Estimates, from a fitted model

# ML-estimated elastic constant C44 [GPa]; ML-estimated melting point [kelvin]; ML-estimated Hill shear modulus [GPa]; ML-estimated Debye temperature [kelvins]; ML-estimated Young's modulus [GPa]
lead tetrabromide (PbBr₄) = 5.2 390 4.90 102 13
PTl = 31.6 810 24.8 201 62
Mo₀.₁₈V₀.₈₂ = 47.5 2000 49.3 378 130
Hf₀.₈₉Y₀.₁₁O₁.₉₀₉ = 72 2500 94 456 240
CaBaV₂Ag₂O₈ (P3̄) = 27.0 1400 28.3 313 74
ClLiO₃ = 13.4 500 15.5 352 39
BaCa₃F₈ = 30.8 1500 36.3 418 90
Be2NF = 84 1600 92 925 220
Al0.9Ge0.03Zn0.0665O0.0035 = 37.2 890 35.3 428 100
RbNiI₃ = 4.31 880 7.0 121 19
YbMgAl = 39.4 1100 31.4 278 75
KCsCl₂ = 5.3 920 8.5 176 22
Gd6MoO12 = 70 2200 65 392 170
Ta₀.₉₈P₀.₀₂N₁.₀₂ = 176 2900 199 478 480
NaCdI3 = 6.3 620 7.2 122 19
TlZn₂ = 12.3 520 11.1 144 31